Estimates for ideal, clean interfaces

formula & theory & work of separation [J/m²] \\
\hline
Im-3m Ta(100) on Pm-3m ScPt3(100) & ML-r2SCAN+rVV10 & 5.18 \\
film of cubic CdS (110) on orthorhombic K$_2$S$_3$ (100) & ML-r2SCAN+rVV10 & 0.63 \\